{"compound": "Sr3InCu6Ge4Pt2", "space_group": "Pmmn, #59", "method": "ML-r2SCAN", "G-modulus [GPa]": 36}
{"compound": "Ba9B3As2P7", "space_group": "P31m, #157", "method": "ML-r2SCAN", "G-modulus [GPa]": 17}